Values estimated by a neural network for possibly hypothetical materials (not calculations):

Y9Ge2N8 in P-3m1, trigonal; ML-r2SCAN; cohesive energy Ec 6.10 eV/atom
AgPdPO4 in Ama2, orthorhombic; ML-r2SCAN; cohesive energy Ec 4.49 eV/atom